Surrogate-model predictions

monoclinic hafnium oxide, defect pair of Hf-site Ta and Hf-site W (TaHf–WHf) by estimated HSE (remark: shallow levels aren't counted) => E(3+/2+) - E$_{VBM}$ 2.63 eV
beta-silicon nitride, defect pair of Si-site As and Si-site Li (AsSi–LiSi) by ML-HSE (remark: shallow levels aren't counted) => E(2-/4-) - E$_{VBM}$ 5.04 eV